Estimates, from a fitted model

Each compound, then its ML-estimated refractive index
KCl₀.₁₂Br₀.₈₈ is 1.6
Na3K2.25Rb0.75Al2F12 is 1.4
Ga₀.₉₅Ni₀.₀₅As (F-43m, no. 216) is 3.5
H₂MoO₅Zn is 1.8
Ag₉B₂I₃O₁₅ is 2.1
H₁₂K₂MnO₁₄Se₂ (P2₁/c, no. 14) is 1.5
AgKN₂Sn₂ is 2.9
Er₃Mn₃S₇Sb₃W₂ is 3.3
SmAuO3 is 2.3
Ca₂K₂Mo₃O₁₂ is 1.7
Br₁.₉₂I₀.₀₈ is 2.5
Ca₂Cr₃Fe₂K₂O₁₅ is 2.0
F₂₂O₄Se₅ is 1.4
AgDySe₂ is 2.8
C2/c Ta2Co3O8 is 2.2
AgGaGeO₄ is 1.8
Cr₃Mg₂Na₂O₁₂ is 1.9
Er₂Ir₂Se₇ is 3.6
BaF₃Na is 1.5
C₆Cs₃FeN₆ is 1.6
AlCa₂Lu₆O₂₀Ta₃ is 2.0
Al₂Ba₃H₁₂S₁₂ is 1.9
NaY(SiS3)2 is 2.2
NBi is 4.3